compound  space group  system  method  remark  result
rhombohedral Mg₃SeO₆  R3, rhombohedral  -  ML-r2SCAN  -  direction-averaged phonon thermal conductivity of the isotopically pure crystal at 300 K from the Boltzmann transport equation with r2SCAN 13.3 W/(m K)
ZrO  C2/m  -  ML-r2SCAN  -  modulus of rigidity (G) 99 GPa
orthorhombic Ce₄O₄S₃  Pbam, orthorhombic  -  ML-r2SCAN  -  predicted band gap 0.00 eV
triclinic CsVW₂O₈  P1, triclinic  -  ML-HSE06  -  ε∞ 3.53
P-3m1 CaCd2As2(0001) on P63/mmc InSe(0001)  -  -  ML-r²SCAN+rVV10 with HSE06 band edges  -  valence band offset ΔEv (positive if lower in the substrate) 1.51 eV
amorphous Fe42B17Ni32Te9  -  -  ML-r2SCAN  a learned potential made the glass; the modulus is about 15% above a fully relaxed glass's  Young's modulus of elasticity 115 GPa
Pd₂Ga on a c-BN (110) substrate  -  -  ML-r2SCAN  -  areal energy density of the interface 3.95 J/m2
monoclinic Rb₂SiH₂F₄  C2/m, monoclinic  -  ML-r2SCAN  -  CBM effective mass 1.19 m_e
NbFeTe₄ (2L)  -  -  ML-r²SCAN+rVV10  this method failed a lab check  interlayer separation energy 0.365 J/m2
Cd (0001) coating on Ta-terminated Ta₂B (001)  -  -  ML-r²SCAN+rVV10  this method failed a lab check  work of separation (WoS) 2.74 J/m2
Ag2SrIF7  P-1  -  ML-r²SCAN+U  -  E_f -2.15 eV/atom
crystalline IrW electrode on amorphous Al₂O₃, interfacial oxygen 4.5 nm⁻²  -  -  ML-r2SCAN  a learned potential made the glass; this method failed a lab check  metal gate effective work function 5.18 eV
tetragonal LaAgTa₂O₇  P4₁22, tetragonal  -  ML-HSE06  -  E_f -2.79 eV/atom
Cu (111) coating on InTaO₄ (010)  -  -  ML-r²SCAN+rVV10 with HSE06 band edges  -  electron injection barrier 1.98 eV
cubic Rb₂O (111) with a tetragonal ZnF₂ (101) overlayer  -  -  ML-r²SCAN+rVV10  this method failed a lab check  work of interfacial separation 0.43 J/m2
trigonal V₂W₃O₉(TeO₃)  P31c, trigonal  interchange of one Te atom and one W atom, charge: 0  ML-r2SCAN  -  antisite pair formation energy (nearby sites) 2.88 eV
pure-silica zeolite A (SiO₂)  -  Si-site S (SSi)  an ML model of the study of a defect (r²SCAN, against HSE06's band edges)  further charges may be stable  mid-gap defect formation energy in the most favourable chemical-potential limit 2.48 eV
tetragonal Pt₂Cu  I4/mmm, tetragonal  -  ML-r2SCAN  -  plasma frequency ωp 7.06 eV
amorphous SiO2/HfO2 with an oxide layer of 50% Lu and 50% Bi  -  -  ML-r2SCAN  a learned potential made the glass; this method failed a lab check; the HfO2 is largely crystalline  Vt shift -0.509 V
monoclinic Sb₂Pb₂Te₃  C2/c, monoclinic  neutral vacancy on the Te sublattice (VTe), Te-rich  ML-r²SCAN+rVV10  -  formation energy E_f 1.53 eV
monoclinic Ga₄GeO₈  C2/m, monoclinic  interchange of one Ga atom and one Ge atom, charge: 0  ML-r2SCAN  -  antisite pair formation energy (nearby sites) 0.30 eV
triclinic KBi(ClO₃)₃(OH)  P-1, triclinic  -  ML-r²SCANh  without LO-TO splitting  top zone-centre optical mode 3376 cm-1
orthorhombic Ba₇MnAl₁₆O₃₂  Imm2, orthorhombic  calculated at 300 K  ML-r2SCAN  -  phonon thermal conductivity of the isotopically pure crystal 2.33 W/(m K)
Zr8U2Mn4N5  I-42m  neutral Mn vacancy, Mn-rich  ML-r2SCAN  -  formation energy E_f 1.31 eV